# ML estimates (not first-principles results)

[ML-r²SCAN] Eu2SF2 in P-3m1, trigonal: hole mass = 21.1 m_e
[ML-r2SCAN+rVV10] K2AsBr5 in I4mm, tetragonal: hole mass = 1.79 m_e
[ML-r2SCAN+rVV10] La2WO5(O2) in Pbca, orthorhombic: hole mass = 6.7 m_e
[ML-r²SCAN] SrZrTeO6 in P312, trigonal: hole mass = 6.1 m_e
[ML-r²SCAN] BaYCuO2(GaO3) in P4bm: hole mass = 0.50 m_e
[ML-r²SCAN] Ra5Ca3Ti2O12 in P1, triclinic: hole mass = 5.9 m_e
[ML-r2SCAN, without spin-orbit coupling, averaged at 300 K, over all directions] Ba3As2S6 in R3c: mean hole mass = 2.24 mₑ
[ML-r²SCAN] Gd3O3Sb in R-3: hole mass = 0.53 m_e
[ML-r2SCAN+rVV10] Ag2HgSiTe3S in Pn-3m, cubic: hole mass = 0.57 m_e
[ML-r²SCAN] C3H8INO2 in P21/c: hole mass = 5.4 m_e
[ML-r2SCAN+U] Ta3Mn4Ge3O11F9 in P-1, triclinic: hole mass = 11.1 m_e
[ML-r2SCAN+rVV10] Al4GeTe7 in Pnn2, orthorhombic: hole mass = 1.48 m_e
[ML-r2SCAN+U] CsNa2CrO4 in I-42m: hole mass = 9.1 m_e
[ML-r²SCAN] Sr3GeN3 in R-3, rhombohedral: hole mass = 1.22 m_e
[ML-r2SCAN+rVV10] SrLaMnAlO6 in P4/nmm: hole mass = 1.80 m_e
[ML-r2SCAN+rVV10, without spin-orbit coupling, averaged at 300 K, over all directions] NaCd2Ag3SnS6 in P-1, triclinic: mean hole mass = 1.07 mₑ
[ML-r2SCAN+rVV10] C12H12CdN12 in P-1, triclinic: hole mass = 11.7 m_e
[ML-r²SCAN] SrInGe4N7 in P63mc: hole mass = 2.24 m_e
[ML-r2SCAN+rVV10] C2H6KO6P in P21/c, monoclinic: hole mass = 19.5 m_e
[ML-r²SCAN] SrIrF6 in C2/m, monoclinic: hole mass = 13.3 m_e
[ML-r2SCAN+rVV10] Mn3Sn3O8F8 in P21: hole mass = 11.5 m_e
[ML-r2SCAN+rVV10] TlCuThTe3 in Cmcm, orthorhombic: hole mass = 0.81 m_e
[ML-r2SCAN, averaged at 300 K, over all directions] Ca5Nb4Sb6O24 in P42/mbc, tetragonal: mean hole mass = 2.50 mₑ
[ML-r²SCAN] KCaTl3Pb3O6 in Fd-3, cubic: hole mass = 1.17 m_e